Ga₉Rh₂Sc₃ in Immm, orthorhombic; ML-r2SCAN; solar absorptance of an opaque sample 43.3 %